CsHf2Zr4P3Te6 (space group C2/m) / ML-PBEsol, from the Fermi surface / mean plasma frequency 2.93 eV
Y3Ca3Ir2Ag (space group P-62m) / ML-DFT (r2SCAN) / plasma energy ħω_p 2.39 eV
HfMg15ZrScAu2 (space group P4mm) / ML-DFT (r2SCAN) / plasma energy ħω_p 3.48 eV
Au8Bi (space group Immm) / ML-DFT (r2SCAN) / plasma energy ħω_p 5.59 eV
BaIrZnGe2 (space group I-4m2) / ML-DFT (r2SCAN) / plasma energy ħω_p 4.10 eV
Y6SrN2S2 (space group C2/m) / ML-DFT (r2SCAN) / plasma energy ħω_p 2.18 eV
La2Ni2In (space group Cmmm) / ML-DFT (r2SCAN) / plasma energy ħω_p 3.91 eV
WSb2F (space group Pmmn) / ML-r²SCAN+rVV10 / plasma energy ħω_p 4.16 eV
Hf3C2 (space group C2/m) / ML-DFT (r2SCAN) / plasma energy ħω_p 3.46 eV
Y3Co2Ag (space group P4/mmm) / ML-DFT (r2SCAN) / plasma energy ħω_p 3.53 eV
NbAuBi (space group I4/mmm) / ML-r²SCAN, from the Fermi surface / mean plasma frequency 4.66 eV
VMo2Ge5In2 (space group P4/mbm) / ML-DFT (r2SCAN) / plasma energy ħω_p 2.30 eV
AsLa4S5 (space group C2/m) / ML-r²SCAN+rVV10 / plasma energy ħω_p 1.43 eV
Sc2Ni2Ge (space group P-6) / ML-DFT (r2SCAN) / plasma energy ħω_p 3.37 eV
Cr8MoW7Au16 (space group P2/m) / ML-DFT (r2SCAN) / plasma energy ħω_p 3.03 eV
Ti4Ni2O (space group R3m) / ML-DFT (r2SCAN) / plasma energy ħω_p 1.48 eV